# Approximate values from a learned model for materials that may not exist (not simulated directly)

When Sr4SbAsO (I4mm) is calculated with ML-r2SCAN+rVV10 and r2SCAN, the maximum longitudinal piezoelectric voltage coefficient g$_{33}$* is 77 mV m/N.

When Ni3Se2S (Cc) is calculated with ML-r2SCAN+rVV10 and r2SCAN, the maximum longitudinal piezoelectric voltage coefficient g$_{33}$* is 77 mV m/N.

We ran ML-r2SCAN and HSE06 on Gd3MgInS7 (P63) and found that its maximum longitudinal piezoelectric voltage coefficient g$_{33}$* is 74 mV m/N.

We ran ML-r2SCAN+rVV10 and r2SCAN on As7Te10 (R32) and found that its maximum longitudinal piezoelectric voltage coefficient g$_{33}$* is 35 mV m/N.

We ran ML-r²SCAN on Al$_2$AsP (R3m) and found that its maximum longitudinal piezoelectric voltage coefficient g$_{33}$* is 4 mV m/N.

We ran ML-r²SCAN on Sn4TiO6 (Cc) and found that its maximum longitudinal piezoelectric voltage coefficient g$_{33}$* is 168 mV m/N.

When CdZn$_3$O$_4$ (Pmn2$_1$) is calculated with ML-r²SCAN, the maximum longitudinal piezoelectric voltage coefficient g$_{33}$* is 124 mV m/N.

We ran ML-r2SCAN+U and HSE06 on Ca$_2$S$_3$O$_8$ (P6$_3$mc) and found that its maximum longitudinal piezoelectric voltage coefficient g$_{33}$* is 161 mV m/N.

When Rb2Al2Pd3O10 (Fdd2) is calculated with ML-r²SCAN, the maximum longitudinal piezoelectric voltage coefficient g$_{33}$* is 60 mV m/N.

When YRhTe (F-43m) is calculated with ML-r²SCAN, the maximum longitudinal piezoelectric voltage coefficient g$_{33}$* is 13 mV m/N.

We ran ML-r²SCAN on Sc$_2$TeS$_2$ (Cc) and found that its maximum longitudinal piezoelectric voltage coefficient g$_{33}$* is 37 mV m/N.

We ran ML-r2SCAN+rVV10 and r2SCAN on germanium disulfide (I-42d) and found that its maximum longitudinal piezoelectric voltage coefficient g$_{33}$* is 27 mV m/N.

We ran ML-r²SCAN on AuInS$_2$ (C2) and found that its maximum longitudinal piezoelectric voltage coefficient g$_{33}$* is 127 mV m/N.

When Be3SiO5 (P63mc) is calculated with ML-r²SCAN, the maximum longitudinal piezoelectric voltage coefficient g$_{33}$* is 13 mV m/N.

We ran ML-r²SCAN on Ba2Al2Se5 (Ima2) and found that its maximum longitudinal piezoelectric voltage coefficient g$_{33}$* is 74 mV m/N.

When Sr$_2$La$_2$O$_5$ (Ima2) is calculated with ML-r²SCAN, the maximum longitudinal piezoelectric voltage coefficient g$_{33}$* is 53 mV m/N.

We ran ML-r2SCAN+rVV10 and r2SCAN on Cs$_4$V$_3$MoSe$_8$ (P1) and found that its maximum longitudinal piezoelectric voltage coefficient g$_{33}$* is 71 mV m/N.

When Zn$_2$Si$_2$Sb$_3$P (C2) is calculated with ML-r²SCAN, the maximum longitudinal piezoelectric voltage coefficient g$_{33}$* is 11 mV m/N.

We ran ML-r2SCAN+rVV10 and r2SCAN on CuInSiSe$_4$ (I-4) and found that its maximum longitudinal piezoelectric voltage coefficient g$_{33}$* is 44 mV m/N.

We ran ML-r²SCAN on Pb2InGaTe5 (Pna21) and found that its maximum longitudinal piezoelectric voltage coefficient g$_{33}$* is 58 mV m/N.

We ran ML-r²SCAN on CaCd$_4$Se$_5$ (P3m1) and found that its maximum longitudinal piezoelectric voltage coefficient g$_{33}$* is 129 mV m/N.

When Nb3O7Br (Cm) is calculated with ML-r²SCAN, the maximum longitudinal piezoelectric voltage coefficient g$_{33}$* is 53 mV m/N.

When NaPN2 (I-42d) is calculated with ML-r²SCAN, the maximum longitudinal piezoelectric voltage coefficient g$_{33}$* is 65 mV m/N.

When Eu$_7$I$_2$F$_{12}$ (P-6) is calculated with ML-r2SCAN and HSE06, the maximum longitudinal piezoelectric voltage coefficient g$_{33}$* is 42 mV m/N.

When Y$_3$ReO$_7$ (C222$_1$) is calculated with ML-r2SCAN and HSE06, the maximum longitudinal piezoelectric voltage coefficient g$_{33}$* is 1 mV m/N.

We ran ML-r²SCAN on NaGeON (Pca2$_1$) and found that its maximum longitudinal piezoelectric voltage coefficient g$_{33}$* is 76 mV m/N.

When InAl$_2$N$_3$ (Cc) is calculated with ML-r²SCAN, the maximum longitudinal piezoelectric voltage coefficient g$_{33}$* is 28 mV m/N.

We ran ML-r2SCAN+rVV10 and r2SCAN on AgBi$_5$Te$_8$ (F-43m) and found that its maximum longitudinal piezoelectric voltage coefficient g$_{33}$* is 12 mV m/N.

When seleninyl fluoride (P2$_1$) is calculated with ML-r2SCAN+rVV10 and r2SCAN, the maximum longitudinal piezoelectric voltage coefficient g$_{33}$* is 316 mV m/N.

We ran ML-r2SCAN+rVV10 and r2SCAN on Ag2CuVTe4 (P-42m) and found that its maximum longitudinal piezoelectric voltage coefficient g$_{33}$* is 103 mV m/N.

When Dy3WO6(RhO3) (P63) is calculated with ML-r²SCAN, the maximum longitudinal piezoelectric voltage coefficient g$_{33}$* is 23 mV m/N.

When BaScCrO4 (I4mm) is calculated with ML-r2SCAN+U and HSE06, the maximum longitudinal piezoelectric voltage coefficient g$_{33}$* is 45 mV m/N.